Calculated results with some random noise added

With approximate HSE06, we obtain for As substituting for Si next to the Si vacancy in alpha-quartz SiO2 (P3221) (remark: As_Si–v_Si(+1) may not be converged) a complex binding energy, As_Si(+1) + v_Si(0) → As_Si–v_Si(+1) of 0.43 eV.
Calculations on a single H interstitial and the N_C substitutional defect side by side in 4H-SiC (P63mc) with approximate HSE06 yield a binding energy of the complex formed via N_C(+1) + H_i(-1) → N_C–H_i(0) of 1.31 eV.
With approximate HSE06, we obtain for F on O's site next to Zr on Hf's site in ferroelectric orthorhombic HfO2 a E_B (neutral) of 0.4 eV.
Calculations on C on O's site next to Nb on Zr's site in monoclinic ZrO2 (P21/c) with approximate HSE06 yield a pair binding energy at total charge +3 of 0.68 eV.
Calculations on the nearest-neighbour configuration of a single Be atom replacing Ga and one H atom in an interstitial position in wurtzite GaN with approximate HSE06 yield a binding energy (positive if they attract) (between neutral defects) of 4.94 eV.
With approximate HSE06, we obtain for the C-on-O substitution with Sr at a site normally held by Hf as its nearest neighbour in HfZrO4 (Pc) (an ordered alloy) a binding energy, neutral complex from neutral partners of 4.71 eV.